Surrogate-model predictions

Formula & Theory & Remark & Work of separation [J/m²] \\
\hline
monoclinic ZrTe$_{3}$(10-1)/cubic SiGe(110) junction & ML-predicted r2SCAN+rVV10 & this method failed a lab check: work of separation & 1.39 \\
P63/mmc Lu(10-10) on I41/amd TiO2(101) & ML-predicted r2SCAN+rVV10 & this method failed a lab check: work of separation & 2.93 \\
Be(0001) on NbSi2(0001) (C40 structure) & ML-predicted r2SCAN+rVV10 & this method has passed no lab check, and failed one on pairs that react & 3.01 \\
P6422 TaSi2(10-11) on P42/nmc HfO2(100) & ML-predicted r2SCAN+rVV10 & this method failed a lab check: work of separation & 1.5 \\
cubic NaF(100)/tetragonal CdZnTe$_{2}$(001) [zincblende (100)] junction & ML-predicted r2SCAN+rVV10 & - & 0.38 \\
hexagonal YCu$_{5}$(10-10)/orthorhombic AlGaN$_{2}$(100) [wurtzite (11-20)] junction & ML-predicted r2SCAN+rVV10 & this method failed a lab check: work of separation & 2.32 \\
P63/mmc AuSn(10-10) on P6/mmm LaCu2(10-11) & ML-predicted r2SCAN+rVV10 & - & 2.3 \\
rutile-type IrO$_{2}$(110)/β-Co(110) junction & ML-predicted r2SCAN+rVV10 & - & 2.78 \\
TiAl(101) on MoB2(01−12) (rhombohedral MoB2 structure) & ML-predicted r2SCAN+rVV10 & this method has passed no lab check, and failed one on pairs that react & 3.92 \\
tetragonal CuInSe$_{2}$(110)/tetragonal AgInS$_{2}$(110) junction & ML-predicted r2SCAN+rVV10 & - & 1.09 \\
InSb (110)/K₂PtCl₆ (100) stack & ML-predicted r2SCAN+rVV10 & - & 0.22 \\
Pmmn RuB2(110) on Pm-3m ScPd3(100) & ML-predicted r2SCAN+rVV10 & - & 3.8 \\